Estimates, from a fitted model

<!-- Ag0.8InZn0.2Se2 ML-estimated lattice part of the thermal conductivity: 0.58 W m⁻¹ K⁻¹ -->
At 300 K, Ag1.1Pt0.83Pd0.14Bi0.97S0.3848Se2.5752 has an ML-estimated indentation hardness of 0.70 GPa.
The standard ML-estimated characteristic Debye temperature of Hf1.28Ni2Sn1.72 is 482 K.
The room-temperature ML-estimated lattice part of the thermal conductivity for ordered K3As0.5Sb0.5 is approximately 0.9 W/(m K).
FeGe2In4Y2 exhibits an ML-estimated elastic constant C44 of 60 GPa.
Al3C3Cr4Gd2 has an ML-estimated shear modulus of approximately 90 GPa.
Thanks — so Na2SrTe3 has an ML-estimated transverse sound velocity v_T of 2000 m/s, right?
Short answer: ML-estimated Debye temperature of Mo4.6Re0.4Si3 is 504 K.